Estimated by a model fitted to DFT

{"compound": "hafnon, HfSiO4", "system": "In on Si's site next to interstitial Cl", "method": "surrogate HSE06", "binding energy (positive if they attract) (between neutral defects) [eV]": 3.54}
{"compound": "cubic Sc2O3", "space_group": "Ia-3", "system": "C_i-K_i complex", "method": "estimated HSE06", "binding energy (positive if they attract) (C_i(+1) + K_i(+1) → C_i–K_i(+2)) [eV]": -0.01}
{"compound": "monoclinic HfO2", "space_group": "P21/c", "system": "interstitial oxygen beside arsenic at an oxygen site", "method": "surrogate HSE06", "energy lowering upon pairing, As_O(+3) + O_i(0) → As_O–O_i(+3) [eV]": 4.38}
{"compound": "β-Ga2O3", "system": "nearest-neighbour configuration of Y at a site normally held by Ga and one C atom in place of a host O atom", "method": "ML-predicted HSE06", "binding energy for C_O(-1) + Y_Ga(0) → C_O–Y_Ga(-1) [eV]": -0.65}
{"compound": "zinc-blende CdTe", "system": "nearest-neighbour pair of a vacancy on the Cd sublattice and a single Si atom replacing Cd", "method": "ML-estimated HSE06", "charge-conserving binding energy for Si_Cd(+2) + v_Cd(0) → Si_Cd–v_Cd(+2) [eV]": 0.35}
{"compound": "zinc-blende GaAs", "system": "Al on Ga's site next to Mg on Ga's site", "method": "ML-predicted HSE06", "binding energy (positive if they attract) (Al_Ga(0) + Mg_Ga(-1) → Al_Ga–Mg_Ga(-1)) [eV]": -0.01}
{"compound": "4H-SiC", "system": "arsenic atom occupying a silicon site paired with a cobalt atom at an interstitial site", "method": "surrogate HSE06", "remark": "shallow levels aren't counted", "thermodynamic charge transition level (+2/+1) from the valence band [eV]": 1.86}
{"compound": "germanium", "system": "nearest-neighbor pair of an extra, interstitial nickel atom and indium replacing a germanium atom", "method": "ML-HSE06", "neutral binding energy [eV]": 0.39}
{"compound": "wurtzite ZnO", "space_group": "P63mc", "system": "Na_Zn-Sc_Zn pair", "method": "surrogate HSE06", "pair binding energy for a Fermi level at the valence band's top [eV]": 0.55}
{"compound": "zinc-blende SiGe", "space_group": "F-43m", "system": "P_Ge substitution next to substitutional scandium on the germanium sublattice, an ordered alloy", "method": "estimated HSE06", "binding energy (positive if they attract) (Fermi level at the conduction band's bottom) [eV]": 0.46}
{"compound": "Al2O3", "space_group": "R-3c", "system": "Fe interstitial with charge 0, corundum", "method": "ML-estimated r2SCAN", "activation energy for migration [eV]": 2.16}
{"compound": "rhombohedral LaAlO3", "system": "Ca_La-N_O pair", "method": "ML-predicted HSE06", "binding energy (positive if they attract) (between neutral defects) [eV]": 1.35}
{"compound": "α-quartz SiO2", "system": "single C interstitial immediately neighbouring Ge substituting for Si", "method": "ML-predicted HSE06", "binding energy (positive if they attract) (Ge_Si(0) + C_i(-2) → Ge_Si–C_i(-2)) [eV]": 0.98}
{"compound": "ZrSiO4", "space_group": "I41/amd", "system": "diffusing As interstitials in charge state 0, zircon-type", "method": "ML-predicted r2SCAN", "migration barrier [eV]": 0.48}
{"compound": "MgO", "space_group": "Fm-3m", "system": "1NN complex of the F interstitial with substitutional B on the Mg site", "method": "ML-estimated HSE06", "remark": "shallow levels aren't counted", "location of ε(+1/0) above the valence band edge [eV]": 0.72}
{"compound": "bixbyite In2O3", "system": "P substituting for In and the Zr-on-In substitution side by side", "method": "ML-estimated HSE06", "charge-conserving binding energy for P_In(0) + Zr_In(+1) → P_In–Zr_In(+1) [eV]": 0.39}